* La4NiHfInN7 in P-3m1: ML-PBEsol incompressibility 155 GPa